# Predictions of a model fitted to DFT for possibly hypothetical materials

When the MoB/Ge (001) contact is calculated with ML-r2SCAN with HSE06 band edges (remark: this method failed a lab check), the φBn is 0.64 eV.
We ran ML-r2SCAN+rVV10 on monolayer PbI2 on Ir(100) and found that its unrelaxed W_sep is 1.65 J/m².
We ran ML-r2SCAN+rVV10 on a-Al21.4Y11.7Si5.8O61.2 (remark: a learned potential made the glass) and found that its mass density is 3.71 g/cm³.
When NbGeBi3O9 in Imma, #74 is calculated with ML-r²SCAN, the average LTC at 300 K excluding isotope scattering, from r2SCAN Boltzmann transport calculations is 1.63 W/(m K).
When Mn vacancy (V(Mn)) diffusion in Mn2IrGe in Imm2, #44 (path: the easiest) is calculated with ML-r2SCAN on a learned potential's paths, the diffusion barrier is 0.90 eV.
We ran ML-r²SCAN on Y8Si3MnS4 in R-3m and found that its bulk modulus K is 76 GPa.
When the (001) face of BiPaBr8 in Pnma, #62 is calculated with ML-r2SCAN+rVV10, the surface energy γ is 0.11 J/m².
We ran ML-r²SCAN on Pd in Ru at 400 K and found that its segregation free energy at grain boundaries (ΔF_seg) is -0.39 eV.
When V26H34O8 in C2/m, #12 is calculated with ML-r2SCAN+rVV10, the estimated energy band gap is 0.05 eV.
When Rh6PdPt5 in Immm, #71 is calculated with ML-r²SCAN, the intrinsic resistivity at 300 K is 13.4 uOhm cm.
When the (100) face of Ac3Pd12ThS16 in Fm-3, #202 is calculated with ML-RPBE, the CO adsorption energy (RPBE) is -0.86 eV.
When Y2TiO5 in P21/m, #11 is calculated with ML-r²SCAN, the optical dielectric constant calculated with r2SCAN is 3.98.
We ran ML-HSEsol on ScB3O6 in R3, #146 and found that its estimated energy band gap is 6.08 eV.
We ran ML-r2SCAN+rVV10 with HSE06 band edges on ZnFe2O4 (111) [Fd-3m]/Mg2NF (001) [I41/amd] and found that its ΔEv (ZnFe2O4 relative to Mg2NF) is -0.83 eV.
We ran ML-r2SCAN0 on Ca24MgZr5O36 in P-1, #2 and found that its formation energy per atom is -3.30 eV per atom.
We ran ML-r2SCAN+rVV10 on MoO3 (100) [Pnma] on a RbTmS2 (10-14) [R-3m] substrate (remark: this method failed a lab check) and found that its ideal work of separation is 0.44 J/m².
When the neutral S vacancy in CsGdCdS3 in Cmcm, #63 (S-rich conditions) is calculated with ML-r2SCAN+rVV10, the formation enthalpy is 2.86 eV.
We ran ML-r2SCAN+U on La2ScCoAsIrO11 in P-31c, #163 and found that its formation energy per atom is -2.36 eV per atom.
When monolayer α-In2Se3 (octahedral In down) on Pd(100) is calculated with ML-r2SCAN+rVV10 with HSE06 band edges (remark: this method failed a lab check), the φBn is -0.15 eV.
We ran ML-r2SCAN+rVV10 on bilayer NiS3 (remark: this method failed a lab check) and found that its W_sep is 0.402 J/m².
We ran ML-r2SCAN+rVV10 on a neutral O vacancy in Nd4MgZnSn2O12 in P21/c (O-rich) and found that its formation enthalpy is 4.91 eV.
When Y6PtAs2Te3 in C2/m is calculated with ML-r2SCAN+rVV10, the intraband plasma frequency is 2.25 eV.
When GaN with an a-Ra0.7Zr0.3O1.3 overlayer is calculated with ML-r2SCAN with hybrid band edges (remark: a learned potential made the glass; this method failed a lab check), the conduction band offset (Ra0.7Zr0.3O1.3 minus GaN) is 1.19 eV.
When the Pd (110)/ML Bi2Te3 junction is calculated with ML-r2SCAN+rVV10 with HSE06 band edges (remark: this method failed a lab check), the φBn is -0.34 eV.